# Surrogate-model predictions for known or invented materials

Crystal	Space group	System	Theory	Remark	Result
junction between NaTaO₃ and LaScO₃, coherently strained to (001)-oriented SrHfO₃	-	-	an ML model of a dielectric-dependent hybrid + SOC	this method failed a lab check	valence band offset E_v(first layer) − E_v(second layer) 0.12 eV
CrN₂	Cmc2₁	neutral chromium monovacancy, Cr-rich conditions	ML-DFT-r2SCAN	-	ΔE_f 4.66 eV
Hf3Re3N	Fd-3m	-	ML-r2SCAN, quasi-harmonic to first order	-	mean linear thermal expansion coefficient at 300 K from r2SCAN 5.6 10⁻⁶/K
TiSe/InGaAs₂(001)	-	-	ML-DFT-r2SCAN	-	interfacial energy 0.64 J/m^2
KZnB₃H₁₂	R3	-	ML-DFT-r2SCAN	-	bulk modulus B 8.4 GPa
Zn₂Sr₂BrF₇	P2₁/m	-	ML-DFT-r2SCAN	-	shear elastic modulus 25.1 GPa
RuFeLa₂Sb₂O₂	P4̄m2	-	ML-DFT-HSE06	-	estimated energy band gap 0.00 eV
Rb6Na2CrPb3F26	Fddd	-	ML-r2SCAN0	-	high-frequency dielectric constant ε_∞ 2.01
Mg₂GdTb₂SbN₆	Pmn2₁	gadolinium on the magnesium site	ML-DFT-HSE06	further charges may be stable; 4f levels left out	(+/0) defect level above the top of the valence band 2.46 eV
Ti₂Hf₃Pb₅O₁₅	Cm	-	ML-DFT-r2SCAN	-	bulk modulus B 117 GPa
Zn₂ZrCa₄O₈	Amm2	-	ML-r2SCAN0	-	high-frequency dielectric constant ε_∞ 3.43
antifluorite Li₂O(111) covered by cubic KCl(100)	-	-	ML-r2SCAN+rVV10 with HSE06 band edges	-	valence band offset E_v(film) − E_v(substrate) -2.31 eV